Estimates for ideal, clean interfaces

Crystal & Functional & Remark & Work of separation [J/m²] \\
\hline
cubic Nb3Ge(100) on a hexagonal MoN(10-10) substrate & surrogate r²SCAN+rVV10 & - & 3.54 \\
CrB-type NiB(110) on a L12 NbRh3(100) substrate & surrogate r²SCAN+rVV10 & - & 4.29 \\
β-Co(110) on a rhombohedral NaInSe2(10-14) substrate & surrogate r²SCAN+rVV10 & this method failed a lab check: work of separation & 1.68 \\
cubic ScB12(110) on an orthorhombic VB(010) substrate & surrogate r²SCAN+rVV10 & - & 5.78 \\